Calculated results with some random noise added

Task: estimate the approximate HSE06 result for the Mg_{Hf}–Mg_{Hf} pair in monoclinic HfO2 [P21/c].
Answer: pair binding energy (Mg_{Hf}[2-] + Mg_{Hf}[0] -> (Mg_{Hf}-Mg_{Hf})[2-], isolated defects minus complex) 0.36 eV